ML estimates (not calculations):

Zr3Ag/a-ZrO2 interface by ML-r²SCAN (remark: a learned potential made the glass; this method failed a lab check) -> effective work function 3.71 eV
Ir3Be on amorphous ZrO2 by ML-r²SCAN (remark: a learned potential made the glass; this method failed a lab check) -> effective work function 4.60 eV
ScBe on amorphous ZrO2 by ML-r²SCAN (remark: a learned potential made the glass; this method failed a lab check) -> effective work function 3.62 eV
crystalline V3CaN4/a-ZrO2 interface by ML-r²SCAN (remark: a learned potential made the glass; this method failed a lab check) -> effective work function 3.71 eV
Sc3Al/a-HfO2 interface by ML-r²SCAN (remark: a learned potential made the glass; this method failed a lab check) -> effective work function 3.35 eV
crystalline TaC/a-Al2O3 interface, interfacial oxygen 2 nm⁻² by ML-r²SCAN (remark: a learned potential made the glass; this method failed a lab check) -> effective work function 4.93 eV
crystalline HfNbN2/a-ZrO2 interface by ML-r²SCAN (remark: a learned potential made the glass; this method failed a lab check) -> effective work function 3.82 eV
Ti/a-SiO2 interface by ML-r²SCAN (remark: a learned potential made the glass; this method failed a lab check) -> effective work function 3.75 eV
crystalline MoNbN2 on amorphous ZrO2 with 4.5 O/nm² between them by ML-r²SCAN (remark: a learned potential made the glass; this method failed a lab check) -> effective work function 4.81 eV
Mn3Ta/a-SiO2 interface by ML-r²SCAN (remark: a learned potential made the glass; this method failed a lab check) -> effective work function 4.12 eV
largely disordered Hf3Ru on amorphous Al2O3 by ML-r²SCAN (remark: a learned potential made the glass; this method failed a lab check) -> effective work function 3.66 eV
crystalline HfNb/a-ZrO2 interface by ML-r²SCAN (remark: a learned potential made the glass; this method failed a lab check) -> effective work function 3.62 eV
crystalline PtRu on amorphous ZrO2 with 2 O/nm² between them by ML-r²SCAN (remark: a learned potential made the glass; this method failed a lab check) -> effective work function 5.16 eV
crystalline Ti3Nb on amorphous ZrO2 by ML-r²SCAN (remark: a learned potential made the glass; this method failed a lab check) -> effective work function 3.60 eV
Rh3La/a-HfO2 interface by ML-r²SCAN (remark: a learned potential made the glass; this method failed a lab check) -> effective work function 3.81 eV
crystalline Ta3ScN4/a-HfO2 interface by ML-r²SCAN (remark: a learned potential made the glass; this method failed a lab check) -> effective work function 4.08 eV
Re on amorphous HfO2 by ML-r²SCAN (remark: a learned potential made the glass; this method failed a lab check) -> effective work function 4.14 eV
crystalline MoTiN2 on amorphous SiO2 by ML-r²SCAN (remark: a learned potential made the glass; this method failed a lab check) -> effective work function 3.60 eV
TiZr/a-ZrO2 interface, interfacial oxygen 4.5 nm⁻² by ML-r²SCAN (remark: a learned potential made the glass; this method failed a lab check) -> effective work function 3.59 eV
CoCr/a-HfO2 interface by ML-r²SCAN (remark: a learned potential made the glass; this method failed a lab check) -> effective work function 4.09 eV
Ta3Cr/a-HfO2 interface by ML-r²SCAN (remark: a learned potential made the glass; this method failed a lab check) -> effective work function 3.75 eV
CaV/a-SiO2 interface by ML-r²SCAN (remark: a learned potential made the glass; this method failed a lab check) -> effective work function 2.98 eV
In3Ti on amorphous HfO2 by ML-r²SCAN (remark: a learned potential made the glass; this method failed a lab check) -> effective work function 3.87 eV
Rh3Al/a-SiO2 interface by ML-r²SCAN (remark: a learned potential made the glass; this method failed a lab check) -> effective work function 4.55 eV